Approximate values from a learned model for real and hypothetical materials (not simulated directly).

According to ML-r2SCAN+rVV10, HgGe<sub>2</sub>Te<sub>3</sub> (Immm) has an estimated band gap of 0.00 eV. At the ML-DFT-r2SCAN level, ScHfPt<sub>2</sub> (Amm2) shows a formation energy of -1.25 eV per atom. According to ML-DFT-HSE06, KNa<sub>2</sub>As<sub>8</sub>H<sub>9</sub>O<sub>26</sub> (P1) has an estimated band gap of 5.25 eV. At the ML-DFT-r2SCAN level, ZrTi<sub>2</sub>Zn (P4/mmm) shows an estimated band gap of 0.00 eV. According to ML-r2SCAN, from the Fermi surface, Si3NiAl8 (Imm2) has an average plasma frequency ω<sub>p</sub> of 5.10 eV. According to ML-DFT-r2SCAN, VNi2Ge (I4/mmm) has a shear modulus of 71 GPa. At the ML-DD-RSH-CAM level, a rhodium-site vacancy in W<sub>2</sub>RhIrAs<sub>2</sub> (Pm) (remark: further charges may be stable) shows an ε(0/-) − E<sub>v</sub> of 0.79 eV. At the ML-DFT-r2SCAN level, the dilute limit of S doping in Re (P6<sub>3</sub>/mmc) shows a solution energy E<sub>sol</sub> (elemental solute reference) of 1.93 eV.